- (1 0 1) Cr₂Zr₂Sr₇O₁₇ surface [P4₂/nmc, tetragonal]: ML-DFT (r2SCAN) surface energy 0.8 J/m2
- (1 0 1) Pt₄Pd₂Mo₃Ca₁₅ surface [I4/mcm, tetragonal]: ML-DFT (r2SCAN) surface energy 0.7 J/m2